Estimates for ideal, clean interfaces

We ran ML-estimated r2SCAN+rVV10 on a film of cubic PtAl(111) on cubic cobalt aluminate (111) (remark: this method failed a lab check: work of separation) and found that its work of separation is 2.1 J/m^2. When a film of cubic MgCu2(100) on tungsten(110) [Pm-3n] is calculated with ML-estimated r2SCAN+rVV10, the work of separation is 3.9 J/m^2. We ran ML-estimated r2SCAN+rVV10 on a film of cubic trivanadium silicide (110) on tetragonal magnesium germanium arsenide (110) (remark: this method failed a lab check: work of separation) and found that its work of separation is 3.6 J/m^2. When a film of orthorhombic hafnium monosilicide (210) on cubic cobalt(110) is calculated with ML-estimated r2SCAN+rVV10, the work of separation is 4 J/m^2. We ran ML-estimated r2SCAN+rVV10 on a film of cubic LaMg2(100) on hexagonal palladium monotelluride (10-11) and found that its work of separation is 2.6 J/m^2. We ran ML-estimated r2SCAN+rVV10 on a film of hexagonal Pt2Ge(10-10) on orthorhombic dinickel silicide (100) and found that its work of separation is 4 J/m^2. We ran ML-estimated r2SCAN+rVV10 on Ga(010) on Nb2C(01−11) (anti-CdI2 structure) (remark: this method has passed no lab check, and failed one on pairs that react) and found that its work of separation is 2.8 J/m^2. When a film of hexagonal rhodium monotelluride (10-11) on orthorhombic copper diselenide (010) is calculated with ML-estimated r2SCAN+rVV10, the work of separation is 1.2 J/m^2. We ran ML-estimated r2SCAN+rVV10 on a film of hexagonal chromium aluminum carbide (0001) on cubic Cu3VS4(110) (remark: this method failed a lab check: work of separation) and found that its work of separation is 2.8 J/m^2. When a film of tetragonal magnesium tantalate (100) on tetragonal nickel fluoride (100) is calculated with ML-estimated r2SCAN+rVV10, the work of separation is 2.4 J/m^2. We ran ML-estimated r2SCAN+rVV10 on a film of trigonal IrGe4(0001) on cubic TmMg(110) and found that its work of separation is 3 J/m^2. We ran ML-estimated r2SCAN+rVV10 on a film of hexagonal nickel antimonide (10-11) on orthorhombic PtGeSe(010) (remark: this method failed a lab check: work of separation) and found that its work of separation is 1.4 J/m^2. When Pnma Cr3C(001) on P63/mmc Hf2S(10-12) is calculated with ML-estimated r2SCAN+rVV10, the work of separation is 4 J/m^2. When P6222 NbGe2(0001) on Fm-3m Xe(110) is calculated with ML-estimated r2SCAN+rVV10 (remark: this method failed a lab check: work of separation), the work of separation is 0.3 J/m^2. We ran ML-estimated r2SCAN+rVV10 on Pm-3m Ca3PN(110) on P212121 Ag2GeO3(001) and found that its work of separation is 2.8 J/m^2. We ran ML-estimated r2SCAN+rVV10 on a film of cubic LaRu2(111) on cubic LaNi2(111) and found that its work of separation is 3.3 J/m^2. When a film of orthorhombic ruthenium diantimonide (110) on trigonal hafnium diselenide (0001) is calculated with ML-estimated r2SCAN+rVV10, the work of separation is 0.3 J/m^2. When P4/mmm NbRu(101) on Immm LiC(011) is calculated with ML-estimated r2SCAN+rVV10 (remark: this method failed a lab check: work of separation), the work of separation is 2.1 J/m^2. We ran ML-estimated r2SCAN+rVV10 on Cmmm Nb5B6(010) on C2 Ni5Ge3(100) and found that its work of separation is 4.9 J/m^2. We ran ML-estimated r2SCAN+rVV10 on a film of hexagonal osmium(0001) on monoclinic tantalum triselenide (001) and found that its work of separation is 2 J/m^2. We ran ML-estimated r2SCAN+rVV10 on a film of orthorhombic scandium monosilicide (001) on rhombohedral LaCuO3(11-20) and found that its work of separation is 3.9 J/m^2. We ran ML-estimated r2SCAN+rVV10 on a film of orthorhombic FeAl6(001) on cubic copper(100) and found that its work of separation is 3 J/m^2. We ran ML-estimated r2SCAN+rVV10 on Fd-3m YIr2(110) on P63/mcm Ti5Si3(10-10) and found that its work of separation is 5.9 J/m^2. When a film of cubic lanthanum(100) on cubic LaMg3(111) is calculated with ML-estimated r2SCAN+rVV10, the work of separation is 1.5 J/m^2. We ran ML-estimated r2SCAN+rVV10 on a film of cubic YRh2(110) on tungsten(100) [Pm-3n] and found that its work of separation is 5.1 J/m^2. We ran ML-estimated r2SCAN+rVV10 on a film of cubic lanthanum oxide (110) on cubic silicon(110) and found that its work of separation is 1.9 J/m^2. When a film of cubic TaIr3(111) on cubic NbIr3(110) is calculated with ML-estimated r2SCAN+rVV10, the work of separation is 5.2 J/m^2. We ran ML-estimated r2SCAN+rVV10 on Fm-3m La(100) on Fd-3m HfMo2(110) and found that its work of separation is 3 J/m^2. We ran ML-estimated r2SCAN+rVV10 on a film of cubic scandium dodecaboride (110) on orthorhombic Sr2SnS4(010) (remark: this method failed a lab check: work of separation) and found that its work of separation is 1.5 J/m^2. We ran ML-estimated r2SCAN+rVV10 on a film of hexagonal cobalt(0001) on cubic silver(111) and found that its work of separation is 2.6 J/m^2. We ran ML-estimated r2SCAN+rVV10 on I4/mmm MoSi2(101) on I-42d CuPN2(100) (remark: this method failed a lab check: work of separation) and found that its work of separation is 2.9 J/m^2. When a film of orthorhombic RuAl2(001) on orthorhombic tin monosulfide (100) is calculated with ML-estimated r2SCAN+rVV10, the work of separation is 1.1 J/m^2.